A fitted model's guesses for materials that may not exist:

We ran ML-r2SCAN shifted to the HSE06 gap on Gd2CrSiO8 (I-4m2) and found that its refractive index n in the crystallographic c direction at λ = 589 nm is 2.14.